ML estimates for known or invented materials (not simulated directly)

Formula	Space group	Functional	Direct absorption onset at α = 10 μm⁻¹ [eV]
mercury beryllium telluride (Hg3BeTe4)	#215	ML-r²SCAN shifted to the HSE06 gap + spin-orbit coupling	1.9
C16H20N2	#14	ML-r²SCAN+rVV10 shifted to the HSE06 gap	4.3
radium cadmium molybdenum oxide (Ra2CdMoO6)	#225	ML-r²SCAN shifted to the HSE06 gap	4.2
Sr3C2Ge4O14	C2	ML-r²SCAN+U shifted to the HSE06 gap	6.2
TlF3	Pnma	ML-r²SCAN shifted to the HSE06 gap	4.2
neodymium scandium gallium nitride (NdScGa3N5)	#2	ML-r²SCAN shifted to the HSE06 gap	3.8
rubidium mercury fluoride (Rb3HgF6)	#14	ML-r²SCAN shifted to the HSE06 gap	2.1
sodium cadmium indium sulfide (NaCd2InS4)	#121	ML-r²SCAN+rVV10 shifted to the HSE06 gap	3.6
gallium technetium iodide (GaTc12I25)	#2	ML-r²SCAN+rVV10 shifted to the HSE06 gap	1.8
Pb2CdBr6	P-31m	ML-r²SCAN+rVV10 shifted to the HSE06 gap	4.3
rubidium indium telluride (Rb2In2Te3)	#12	ML-r²SCAN+rVV10 shifted to the HSE06 gap	2.4
K2HoMoO4(PO4)	Ibca	ML-r²SCAN shifted to the HSE06 gap	6.0